Crystal; Symmetry; System; Theory; Vacuum work function [eV]
Be3GaMo2(0001); P63/mmc, no. 194; -; ML-r2SCAN; 4.66
C4Hf5(10-11); R-3m, no. 166; -; ML-r2SCAN; 3.69
Sc3SrTe6(4 2 -1); C2/m, no. 12; -; ML-PBEsol; 5.28
Hf2Se3(1 0 0); P-4m2, no. 115; -; ML-rev-vdW-DF2; 4.28
C3Yb(1 0 0); I4/mmm, no. 139; -; ML-r2SCAN; 3.39
MnRuV(2 1 1); Imma, no. 74; -; ML-r2SCAN; 4.24
Zr5Ti5S8; F-43m; (110) surface; ML-r2SCAN; 3.39
Fe5B2P; I4/mcm; (111) surface; ML-PBEsol; 4.79
ordered VGe0.5Si0.5As(0 0 1); P4/nmm, no. 129; -; ML-r2SCAN; 5.09
Co2Hf3Ni3(0 0 1); Cmcm, no. 63; -; ML-r2SCAN; 4.24
Co8H10IV(0001); P-3m1, no. 164; -; ML-r2SCAN; 4.69
AlZr(1 0 0); Pmma, no. 51; -; ML-r2SCAN; 4.10